Estimates, from a fitted model

# ML-estimated formation enthalpy [eV/atom]
Sr2GdNi3O7: -2.31
SrCe: 0.00
HfCu3: -0.17
Ba2MnO4: -2.68
Pd7Ta2 [C2/m]: -0.39
Ti0.37Zn0.63N: -0.82
BaSO3: -2.48
SrPt: -0.76